# ML estimates for known or invented materials (not calculations)

[ML-r²SCAN+rVV10] glassy tin-niobium-sulfur (32 at.% Sn, 30 at.% Nb and 38 at.% S) (remark: a learned potential made the glass): E-modulus = 56 GPa
[ML-HSE06 + spin-orbit coupling] CdSe/Al0.5625Ga0.4375As0.9375Sb0.0625 on Si(001) (remark: this method failed a lab check): band offset CBM(Al0.5625Ga0.4375As0.9375Sb0.0625) − CBM(CdSe) = 0.92 eV
[ML-r²SCAN] CaP in P-62m, neutral phosphorus-site vacancy, P-rich: defect formation energy = 2.23 eV
[ML-r²SCAN] Ag in P6_3/mmc, isolated Mn impurity: solution enthalpy referenced to the pure solute element = 0.23 eV
[ML-r²SCAN+rVV10 with HSE06 band edges] hexagonal Mg(0001)/cubic GaAs(100), coincidence cell 2 (remark: this method failed a lab check): electron Schottky barrier = 0.78 eV
[ML-r²SCAN] Li4SrP2 in R-3m, (0001) surface: ionization energy = 3.24 eV
[ML-r²SCAN+rVV10 with HSE06 band edges] trigonal La2O3(0001)/cubic KBr(110) heterostructure: band offset VBM(La2O3) − VBM(KBr) = 0.58 eV
[ML-r²SCAN] MgCuGe (0 0 1) surface in P4/nmm: specific surface energy = 0.89 J m-2
[ML-r²SCAN] TaPd23Se12S12 in P2/m: G = 26.8 GPa
[ML-r²SCAN+rVV10] Cmcm CrB(010) on P4/nmm PrOBr(001) (remark: this method failed a lab check): separation work = 0.69 J m-2
[ML-r²SCAN+rVV10] LaInS3 in Ama2, neutral In vacancy, In-rich: defect formation energy = 4.27 eV
[ML-HSEsol] Li4CaNi2Si2N6 in P-1: estimated VBM–CBM gap = 2.41 eV